Estimated by a model fitted to DFT

ML-estimated HSE06 run on 4H-SiC, Sr-on-Si substitution directly beside the Pd_C substitutional defect finished: neutral binding energy = 2.77 eV
ML-HSE06 run on β-Si3N4, P on Si's site next to Zn on Si's site finished: fixed-charge binding energy (q = -5) = -2.04 eV
ML-predicted HSE06 run on monoclinic HfO2, Nb on the Hf sublattice and one Cu atom in an interstitial position on neighbouring sites finished: reaction energy gain for Nb_Hf(0) + Cu_i(+1) → Nb_Hf–Cu_i(+1) = 0.32 eV
ML-HSE06 run on wurtzite GaN (P63mc), nearest-neighbour pair of the Cu_i defect and a single Sc atom replacing Ga finished: binding energy of the neutral pair = 0.32 eV